Calculated results with some random noise added

polar orthorhombic HfO2, vacant O site and La on the Hf sublattice on neighbouring sites by approximate HSE06 → binding energy (attraction positive) for La_Hf(0) + v_O(+2) → La_Hf–v_O(+2) 1.15 eV